These calculated values have been blurred a little, so none is exact

According to approximate HSE06, a single H interstitial in the first coordination shell of a single Si vacancy in HfSiO4 (I41/amd) (remark: the host may rearrange around v_Si–H_i(+1); the host may rearrange around v_Si–H_i(0)) has a E_C − ε(+1/0) of 4.8 eV. According to approximate HSE06, B on C's site next to interstitial C in 4H-SiC (P63mc) (remark: B_C–C_i(+3) has rearranged away from the named sites; B_C–C_i(+2) has rearranged away from the named sites) has a +3/+2 level below the conduction band minimum of 2.42 eV.